These calculated values have been blurred a little, so none is exact

fluorite CaF2, 1NN complex of one O atom in place of a host F atom with the F interstitial; approximate HSE06; energy lowering upon pairing, O_F(0) + F_i(-1) → O_F–F_i(-1): -0.37 eV
HfZrO4 (Pc), Y at a Zr site paired with a H_i interstitial, an ordered alloy; approximate HSE06; binding energy (positive if they attract) (Y_Zr(-1) + H_i(+1) → Y_Zr–H_i(0)): 0.33 eV
zinc-blende GaAs, nearest-neighbor pair of a Zn_Ga substitution and substitutional Sn on the Ga sublattice; approximate HSE06; binding energy, neutral complex from neutral partners: 1.53 eV
sphalerite-type CdTe, vacancy of Te next to interstitial H; approximate HSE06; E_B (neutral): 1.48 eV
A-type La2O3, first-neighbour pair formed by the La monovacancy and one H atom in an interstitial position; approximate HSE06 (remark: the host may rearrange around v_La–H_i(+1); the host may rearrange around v_La(0)); energy gain upon v_La(0) + H_i(+1) → v_La–H_i(+1): 1.12 eV
zircon, ZrSiO4, complex of yttrium in place of one zirconium atom and a H_i interstitial; approximate HSE06; E_B (neutral): 5.61 eV
diamond cubic Si (Fd-3m), complex of Sb in place of one Si atom and Sb at a Si site; approximate HSE06; binding energy of the pair in charge state 0: -0.67 eV
HfSiO4 (I41/amd), vacant Hf site immediately neighbouring one F atom in place of a host O atom; approximate HSE06 (remark: v_Hf(-4) may not be converged); binding energy of the -3 complex: 2.8 eV
InGaZnO4 (P2/m), Al on Zn's site next to Al on Zn's site, an ordered alloy; approximate HSE06; charge-neutral pair binding energy: 0.05 eV
4H-SiC, substitutional vanadium impurity at the Si site complexed with a substitutional As impurity at the Si site; approximate HSE06; association energy (As(Si)^• + vanadium(Si)^× ⇌ (As(Si)–vanadium(Si))^•, energy cost of separating the pair): 0.06 eV
cubic Y2O3 (Ia-3), empty O lattice site with F at a site normally held by O as its nearest neighbour; approximate HSE06; energy gain upon F_O(+1) + v_O(+2) → F_O–v_O(+3): 0.01 eV
monoclinic HfO2, N_i defect and N at an interstitial site side by side; approximate HSE06 (remark: N_i–N_i(-6) can rearrange into a lower defect; N_i–N_i(-6) is lower with its parts further apart; the host may rearrange around N_i–N_i(-6); N_i–N_i(-6) may not be converged; N_i(-3) can rearrange into a lower defect; the host may rearrange around N_i(-3); N_i can rearrange into a lower defect); binding energy for E_F pinned at the conduction band's bottom: -1.16 eV
α-quartz SiO2, S-on-O substitution as a nearest neighbour of N occupying one O site; approximate HSE06 (remark: the host may rearrange around N_O–S_O(+2)); binding energy for N_O(+1) + S_O(+1) → N_O–S_O(+2): 1.95 eV
α-Al2O3, Ga substituting for Al paired with an extra Cu atom between lattice sites at nearest-neighbour distance; approximate HSE06 (remark: the host may rearrange around Ga_Al–Cu_i(-1); the host may rearrange around Cu_i(-1)); energy lowering upon pairing, Ga_Al(0) + Cu_i(-1) → Ga_Al–Cu_i(-1): 1.87 eV
CuAu-I ordered InGaAs2 (P-4m2), 1NN complex of one S atom in place of a host As atom with H at an interstitial site, an ordered alloy; approximate HSE06; charge-conserving binding energy for S_As(+1) + H_i(+1) → S_As–H_i(+2): -0.75 eV
cuprite Cu2O, Na on Cu's site next to interstitial H; approximate HSE06; binding energy for E_F pinned at mid-gap: -0.13 eV
zinc-blende GaP, Mg_Ga-O_P complex; approximate HSE06; binding energy when E_F lies at mid-gap: 1.47 eV
wurtzite GaN, Sc substituting for Ga paired with a vacant N site; approximate HSE06; binding energy evaluated at the valence band's top: 0.15 eV
Ge-I, S occupying one Ge site with a vacancy left by a missing Ge atom as its nearest neighbour; approximate HSE06; neutral-state association energy: 2.7 eV
cubic BN, O-on-N substitution and O occupying one N site side by side; approximate HSE06; reaction energy gain for O_N(+1) + O_N(+1) → O_N–O_N(+2): -0.82 eV
cubic InP (F-43m), Mg on In's site next to Mg on In's site; approximate HSE06; binding energy for Mg_In(-1) + Mg_In(-1) → Mg_In–Mg_In(-2): -0.38 eV
monoclinic Ga2O3, Be_Ga-N_O complex; approximate HSE06 (remark: Be_Ga–N_O(+1) is lower with its parts further apart); binding energy (positive if they attract) (Be_Ga(-1) + N_O(+2) → Be_Ga–N_O(+1)): 1 eV
SiGe, ordered as zinc blende (the real alloy is random), first-neighbour pair formed by the As-on-Si substitution and As occupying one Si site; approximate HSE06 (remark: As_Si–As_Si can rearrange into a lower defect); binding energy (positive if they attract) (Fermi level at the conduction band's bottom): -0.11 eV
bulk 2H-WS2, first-neighbour pair formed by a vacancy on the S sublattice and substitutional Nb on the W site; approximate HSE06; pair binding energy at total charge -1: 0.23 eV
rutile TiO2 (P42/mnm), nearest-neighbor pair of a Nb_Ti substitution and a F_O substitution; approximate HSE06 (remark: sensitive to the host's soft mode); energy gain upon F_O(+1) + Nb_Ti(+1) → F_O–Nb_Ti(+2): -0.03 eV
rutile GeO2 (P42/mnm), one Sb atom in place of a host Ge atom and Si on the Ge sublattice side by side; approximate HSE06; binding energy of the +1 complex: -0.31 eV
orthorhombic Si2N2O, O_N-V_Si complex; approximate HSE06 (remark: O_N–v_Si can rearrange into a lower defect; v_Si can rearrange into a lower defect); binding energy with pair and constituents neutral: 5.24 eV
wurtzite ZnO, 1NN complex of N occupying one O site with the O monovacancy; approximate HSE06; defect-pair binding energy for N_O(-1) + v_O(+2) → N_O–v_O(+1): 1.05 eV
diamond (C), As_C substitutional defect adjacent to one S atom in place of a host C atom; approximate HSE06; binding energy (positive if they attract) (As_C(+1) + S_C(+1) → As_C–S_C(+2)): -1.13 eV
2H-WSe2, single P atom replacing Se as a nearest neighbour of the Mo_W substitutional defect; approximate HSE06; fixed-charge binding energy (q = -1): 0.25 eV